{"compound": "amorphous (SiO2)0.78(La2O3)0.116(Nb2O5)0.104", "method": "ML-r2SCAN with HSE06's shift", "remark": "a learned potential made the glass; this method failed a lab check", "predicted Tauc optical gap [eV]": 4.8}
{"compound": "amorphous Si0.59Mg0.36B0.05O0.893N0.481", "method": "ML-r2SCAN", "remark": "a learned potential made the glass", "dielectric constant κ (static)": 8}
{"compound": "amorphous SiO2/HfO2 with an oxide layer of 75% Ac and 25% Ag", "method": "ML-r2SCAN", "remark": "a learned potential made the glass; this method failed a lab check; the HfO2 is largely crystalline", "ΔVth [V]": -0.80}
{"compound": "Gd9TaV2O21", "space_group": "P-1", "method": "ML-r2SCAN and HSE06", "ε∞": 4.1}
{"compound": "Tl(0001)–1L-GaTe interface", "method": "ML-r2SCAN+rVV10", "work per unit area to rigidly separate the interface [J m-2]": 0.4}
{"compound": "cubic Pt2Se4Te", "space_group": "Fd-3m", "system": "neutral Vac_Pt defect, Pt-rich chemical potentials", "method": "ML-r2SCAN+rVV10", "formation enthalpy [eV]": 2.1}
{"compound": "Bi(0001) coating on PbO(001)", "method": "ML-r2SCAN+rVV10 with HSE06 band edges", "barrier height ΦBn [eV]": 1.1}
{"compound": "LaFeSi", "space_group": "P4/nmm", "system": "(001) surface", "method": "ML-RPBE", "RPBE ΔE_ads(*O) [eV]": -1.7}
{"compound": "orthorhombic CdFr2Te2", "space_group": "Ibam", "method": "ML-r2SCAN", "ε_elec from r2SCAN": 4.6}
{"compound": "tetragonal Cu4MgScZr2", "space_group": "P4/mmm", "method": "ML-r2SCAN", "formation energy per atom [eV per atom]": -0.2}
{"compound": "hexagonal Al3FeSi2Y3", "space_group": "P-62m", "method": "ML-r2SCAN", "formation energy per atom [eV per atom]": -0.7}
{"compound": "(110) orthorhombic Co3InNa4Pt8S24 surface", "space_group": "Cmmm", "system": "from the bulk band edges", "method": "ML-r2SCAN+U", "ionization potential (IP) [eV]": 5.5}
{"compound": "Hg0.25Cd0.5625Mg0.1875Te–MgTe heterointerface on a (001) GaSb substrate", "method": "ML-HSE06 with spin–orbit coupling", "remark": "this method failed a lab check", "ΔEc (MgTe relative to Hg0.25Cd0.5625Mg0.1875Te) [eV]": 1.1}
{"compound": "tetragonal Mn3N8Nb3Ta4", "space_group": "P4/mmm", "method": "ML-r2SCAN", "predicted band gap [eV]": 0.0}
{"compound": "VN(100)–1L-GaS interface", "method": "ML-r2SCAN+rVV10 with HSE06 band edges", "remark": "this method failed a lab check", "barrier height ΦBn [eV]": 0.4}
{"compound": "cubic Fe2NiO4", "space_group": "Fd-3m", "system": "Ni_Fe defect", "method": "ML-DD-RSH-CAM", "remark": "further charges may be stable", "E(+/0) - E_VBM [eV]": 0.9}
{"compound": "cubic Cd6GeO8", "space_group": "Fm-3m", "method": "ML-r2SCAN", "hole eff. mass [m0]": 1.2}
{"compound": "La2ThSbN", "space_group": "P-3", "method": "ML-r2SCAN", "electrical resistivity at 300 K [micro-ohm cm]": 68}
{"compound": "orthorhombic BiKP2S9Zn3", "space_group": "P212121", "method": "ML-r2SCAN", "ε_elec from r2SCAN": 5.5}
{"compound": "Gd3RuO6", "space_group": "R3m", "method": "ML-r2SCAN", "hole eff. mass [m0]": 7}
{"compound": "Pm-3m Ba3SnO(100) on Fm-3m CaS(100)", "method": "ML-r2SCAN+rVV10 with HSE06 band edges", "remark": "this method failed a lab check", "barrier height ΦBn [eV]": 0.6}
{"compound": "orthorhombic AuZnZr", "space_group": "Pnma", "system": "neutral Vac_Zr defect, Zr-rich chemical potentials", "method": "ML-r2SCAN", "formation enthalpy [eV]": 2.5}
{"compound": "tetragonal As3CaNi4", "space_group": "P4/mmm", "method": "ML-r2SCAN+rVV10", "B0 [GPa]": 117}
{"compound": "orthorhombic GeS5Sm2", "space_group": "Pbam", "method": "ML-r2SCAN", "ε∞": 9}